Estimates, from a fitted model

Columns: ML-estimated bulk modulus B [gigapascals]; ML-estimated thermal conductivity [W/(m K)]; ML-estimated linear thermal expansivity [10⁻⁶/K]; ML-estimated Debye temperature [kelvin]
potassium silicide K<sub>4</sub>Si<sub>24</sub>: 83 15 9 489
Mg<sub>2</sub>GaMo<sub>3</sub> intermetallic: 136 11 10 349
Ni<sub>2</sub>O<sub>4</sub>Zn: 189 7.2 9 453
ZnGeO<sub>3</sub>: 195 7.2 8 491
BaNa<sub>3</sub>V<sub>3</sub>CN<sub>8</sub>: 68 3.0 14 400
Sr2Cd2Sn3Ge5: 50 12 16 218
LaSBr: 48.1 1.1 17 224
Pr<sub>2</sub>InSn<sub>2</sub> intermetallic: 57 10 15 205
Ge2Mo3Sn: 179 6.2 9 400
Bi11.85In0.15TiO20: 66 1.1 13 244
Mn8RhCl8 (Fm-3m): 33.0 1.3 23 249
SrAl2Dy2S7 (I4/mmm): 64 1.0 11 316
Au0.56Pd0.44Te2: 50.1 1.4 13 183
H<sub>6</sub>MgNi<sub>2</sub>: 81 25 18 542
BiCl<sub>0.12</sub>Br<sub>2.88</sub>: 14.0 0.37 29 117
GaV4O8: 214 4.0 11 599
SiRu<sub>3</sub>Pd<sub>2</sub>B<sub>2</sub>Fe<sub>3</sub>: 230 8 10 363
scandium zirconium fluoride Sc<sub>0.56</sub>Zr<sub>0.44</sub>F<sub>3.5</sub>: 64 4.7 2.4 454
Mn2.43Fe0.4559Ga0.0141Ca0.12Al1.98Si3O12: 178 4.2 5.8 726
Os<sub>0.42</sub>Ru<sub>0.58</sub> intermetallic: 361 100 5.6 511
Ni2C2: 222 33 10 559
manganese dysprosium oxide MnDy<sub>2</sub>O<sub>5</sub>: 166 3.0 9 432
HfMgNi<sub>4</sub>La<sub>2</sub> intermetallic: 75 13 13 229
Al<sub>2</sub>Cr<sub>4</sub>Ir<sub>6</sub>Sr<sub>3</sub> intermetallic: 122 8 10 253
As0.6V1.4S2O9: 36.6 2.6 15 414
chromium potassium sulfide Cr<sub>0.96</sub>K<sub>0.04</sub>S<sub>2</sub>: 51 6.7 12 361
Bi<sub>2</sub>Te<sub>4</sub>N: 37.6 0.76 16 140
LiAg3(PtO3)2: 106 2.7 10 230
calcium cobalt palladium oxide Ca<sub>4</sub>CoPd<sub>2</sub>O<sub>9</sub>: 136 2.1 13 410
SrPb4: 37.6 16 22 122
Mn<sub>5</sub>Si<sub>0.48</sub>P<sub>0.52</sub>B<sub>2</sub>: 167 9 12 583